Surrogate-model predictions

When hexagonal TaB2(10-12) on tetragonal HfH2(101) is calculated with ML-r2SCAN+rVV10, the work of interfacial separation is 3.02 J/m^2.
When hexagonal VP(10-10) on tetragonal TmOI(001) is calculated with ML-r2SCAN+rVV10 (remark: this method failed a lab check: work of separation), the work of interfacial separation is 0.24 J/m^2.